These calculated values have been blurred a little, so none is exact

When a nearest-neighbor pair of iron at a gallium site and fluorine at a nitrogen site in α-GaN is calculated with approximate HSE06, the transition level for +2/+1 relative to the VBM is 2.01 eV.
We ran approximate HSE06 on carbon substituting for oxygen paired with tantalum in place of one hafnium atom in HfZrO4 in Pc (an ordered alloy) and found that its thermodynamic -1/-3 level above the valence band is 5.2 eV.
We ran approximate HSE06 on indium replacing a hafnium atom next to niobium at a hafnium site in monoclinic HfO2 in P21/c and found that its ε(-1/-2) above the valence band maximum is 4.89 eV.
When Hf on Al's site in corundum (Al2O3) is calculated with approximate HSE06, the E(+1/0) − E_VBM is 6.58 eV.
We ran approximate HSE06 on H at an interstitial site immediately neighbouring a single Ti atom replacing Al in w-AlN and found that its 0/-1 charge-state transition energy above the VBM is 4.66 eV.
We ran approximate HSE06 on an interstitial H atom directly beside substitutional Zn on the Ga site in cubic GaAs (remark: at or just beyond a band edge in HSE06) and found that its transition level above valence band (0/-2) is 1.47 eV.
We ran approximate HSE06 on P on Si's site next to interstitial C in silicon and found that its thermodynamic charge transition level (+1/0) from the valence band is 0.25 eV.